Rough figures, taken from calculations and perturbed at random

{"compound": "rutile TiO2", "system": "Mg–Mg defect pair (Mg_Ti–Mg_Ti)", "method": "approximate DFT-HSE06", "remark": "sensitive to the host's soft mode; the host may rearrange around Mg_Ti–Mg_Ti(0)", "binding energy (positive if they attract) (between neutral defects) [eV]": 0.92}